* LiHf2Cr2WN6 (space group I4mm): ML-r2SCAN magnitude of the spin polarisation P at the Fermi energy 1 %
* Co3B2 (space group Pmn21): ML-r2SCAN magnitude of the spin polarisation P at the Fermi energy 29 %
* VNi4H5 (space group I4/m): ML-PBEsol magnitude of the spin polarisation P at the Fermi energy 2 %
* Hf3Sc9Al32Cr2 (space group P222): ML-r2SCAN magnitude of the spin polarisation P at the Fermi energy 1 %